Estimates from a network trained on simulations for possibly hypothetical materials:

Calculations on rhombohedral Ca2Ge7O16 (R-3) with ML-DFT-r2SCAN yield a single-crystal elastic constant C11 of 244 GPa.